Neural-network predictions (not simulated directly).

ML-r2SCAN meta-GGA run on amorphous SiO₂/HfO₂ gate stack with 75% Cs–25% La oxide dipole layer (remark: a learned potential made the glass; this method failed a lab check; the HfO2 is largely crystalline) finished: threshold-voltage change (ΔV_TH) = -1.866 V
ML-r2SCAN meta-GGA run on amorphous SiO2/HfO2 with an oxide layer of 75% Lu and 25% Hg (remark: a learned potential made the glass; this method failed a lab check; the HfO2 is largely crystalline) finished: threshold-voltage change (ΔV_TH) = -0.539 V
ML-r2SCAN meta-GGA run on amorphous SiO₂/HfO₂ gate stack with 75% Y–25% Gd oxide dipole layer (remark: a learned potential made the glass; this method failed a lab check; the HfO2 is largely crystalline) finished: threshold-voltage change (ΔV_TH) = -0.410 V
ML-r2SCAN meta-GGA run on amorphous SiO₂/HfO₂ gate stack with 50% Nb–50% Sc oxide dipole layer (remark: a learned potential made the glass; this method failed a lab check; the HfO2 is largely crystalline) finished: threshold-voltage change (ΔV_TH) = -0.110 V
ML-r2SCAN meta-GGA run on amorphous SiO2/HfO2 with an oxide layer of 75% Zr and 25% Sc (remark: a learned potential made the glass; this method failed a lab check; the HfO2 is largely crystalline) finished: threshold-voltage change (ΔV_TH) = -0.087 V
ML-r2SCAN meta-GGA run on amorphous SiO₂/HfO₂ gate stack with 50% V–50% W oxide dipole layer (remark: a learned potential made the glass; this method failed a lab check; the HfO2 is largely crystalline) finished: threshold-voltage change (ΔV_TH) = -0.216 V
ML-r2SCAN meta-GGA run on amorphous SiO₂/HfO₂ gate stack with 75% Sr–25% Sc oxide dipole layer (remark: a learned potential made the glass; this method failed a lab check; the HfO2 is largely crystalline) finished: threshold-voltage change (ΔV_TH) = -0.958 V
ML-r2SCAN meta-GGA run on amorphous SiO₂/HfO₂ gate stack with 75% Gd–25% Pa oxide dipole layer (remark: a learned potential made the glass; this method failed a lab check; the HfO2 is largely crystalline) finished: threshold-voltage change (ΔV_TH) = -0.304 V
ML-r2SCAN meta-GGA run on amorphous SiO₂/HfO₂ gate stack with 75% Pm–25% Nb oxide dipole layer (remark: a learned potential made the glass; this method failed a lab check; the HfO2 is largely crystalline) finished: threshold-voltage change (ΔV_TH) = -0.404 V
ML-r2SCAN meta-GGA run on amorphous SiO₂/HfO₂ gate stack with 75% Y–25% Li oxide dipole layer (remark: a learned potential made the glass; this method failed a lab check; the HfO2 is largely crystalline) finished: threshold-voltage change (ΔV_TH) = -0.562 V
ML-r2SCAN meta-GGA run on amorphous SiO₂/HfO₂ gate stack with 75% Zr–25% Ga oxide dipole layer (remark: a learned potential made the glass; this method failed a lab check; the HfO2 is largely crystalline) finished: threshold-voltage change (ΔV_TH) = -0.048 V
ML-r2SCAN meta-GGA run on amorphous SiO2/HfO2 with an oxide layer of 75% Ca and 25% Pm (remark: a learned potential made the glass; this method failed a lab check; the HfO2 is largely crystalline) finished: threshold-voltage change (ΔV_TH) = -0.805 V
ML-r2SCAN meta-GGA run on SiO₂/HfO₂ (amorphous, dipole layer: Be oxide, cation dose: 3.6×10¹⁴/cm²) (remark: a learned potential made the glass; this method failed a lab check; the HfO2 is largely crystalline) finished: threshold-voltage change (ΔV_TH) = 0.054 V
ML-r2SCAN meta-GGA run on amorphous SiO2/HfO2 with an oxide layer of 75% Ga and 25% P (remark: a learned potential made the glass; this method failed a lab check; the HfO2 is largely crystalline) finished: threshold-voltage change (ΔV_TH) = -0.002 V
ML-r2SCAN meta-GGA run on amorphous SiO₂/HfO₂ gate stack with 75% Dy–25% Ge oxide dipole layer (remark: a learned potential made the glass; this method failed a lab check; the HfO2 is largely crystalline) finished: threshold-voltage change (ΔV_TH) = -0.312 V
ML-r2SCAN meta-GGA run on amorphous SiO2/HfO2 with an oxide layer of Be, at 10.9×10¹⁴ cations/cm² (remark: a learned potential made the glass; this method failed a lab check; the HfO2 is largely crystalline) finished: threshold-voltage change (ΔV_TH) = 0.054 V
ML-r2SCAN meta-GGA run on amorphous SiO2/HfO2 with an oxide layer of 50% Nb and 50% Y (remark: a learned potential made the glass; this method failed a lab check; the HfO2 is largely crystalline) finished: threshold-voltage change (ΔV_TH) = -0.198 V
ML-r2SCAN meta-GGA run on amorphous SiO₂/HfO₂ gate stack with 75% Lu–25% Nd oxide dipole layer (remark: a learned potential made the glass; this method failed a lab check; the HfO2 is largely crystalline) finished: threshold-voltage change (ΔV_TH) = -0.326 V
ML-r2SCAN meta-GGA run on amorphous SiO₂/HfO₂ gate stack with 50% Ca–50% Ge oxide dipole layer (remark: a learned potential made the glass; this method failed a lab check; the HfO2 is largely crystalline) finished: threshold-voltage change (ΔV_TH) = -0.467 V
ML-r2SCAN meta-GGA run on amorphous SiO₂/HfO₂ gate stack with 75% Ge–25% Sn oxide dipole layer (remark: a learned potential made the glass; this method failed a lab check; the HfO2 is largely crystalline) finished: threshold-voltage change (ΔV_TH) = -0.081 V
ML-r2SCAN meta-GGA run on amorphous SiO2/HfO2 with an oxide layer of 75% Tc and 25% Lu (remark: a learned potential made the glass; this method failed a lab check; the HfO2 is largely crystalline) finished: threshold-voltage change (ΔV_TH) = -0.190 V
ML-r2SCAN meta-GGA run on amorphous SiO₂/HfO₂ gate stack with 50% Ga–50% Be oxide dipole layer (remark: a learned potential made the glass; this method failed a lab check; the HfO2 is largely crystalline) finished: threshold-voltage change (ΔV_TH) = 0.128 V
ML-r2SCAN meta-GGA run on amorphous SiO2/HfO2 with an oxide layer of Bi (remark: a learned potential made the glass; this method failed a lab check; the HfO2 is largely crystalline) finished: threshold-voltage change (ΔV_TH) = -0.719 V
ML-r2SCAN meta-GGA run on amorphous SiO₂/HfO₂ gate stack with 50% Ba–50% Sr oxide dipole layer (remark: a learned potential made the glass; this method failed a lab check; the HfO2 is largely crystalline) finished: threshold-voltage change (ΔV_TH) = -1.289 V